Predictions of a model fitted to DFT for materials that may not exist (not first-principles results).

MnRu7O16 (space group P2/m), (001) surface
functional: ML-DFT (r2SCAN)
ΔE_ads(CH3) at the r²SCAN level: 0.00 eV

TaNb2Zn2GaCo3 (space group P312), (0001)-oriented surface
functional: an ML model of the study of adsorption in HSE06 (starting from r2SCAN's structures)
DFT-HSE06 adsorption energy of atomic hydrogen: -0.75 eV